Estimates for ideal, clean interfaces

{"formula": "Pm-3n Nb3Pt(111) on P63mc ZnS(10-10)", "xc": "ML-r²SCAN+rVV10", "remark": "this method failed a lab check: work of separation", "work per unit area to separate the interface into two free surfaces [J m⁻²]": 2.47}
{"formula": "P6422 TaSi2(10-10) on Fm-3m CoSi2(110)", "xc": "ML-r²SCAN+rVV10", "work per unit area to separate the interface into two free surfaces [J m⁻²]": 3.5}
{"formula": "Ba5Nb4O15(0001)/cubic GeTe(100) stack", "xc": "ML-r²SCAN+rVV10", "work per unit area to separate the interface into two free surfaces [J m⁻²]": 0.37}
{"formula": "FePt(001)/Sr(0001) stack", "xc": "ML-r²SCAN+rVV10", "work per unit area to separate the interface into two free surfaces [J m⁻²]": 2.56}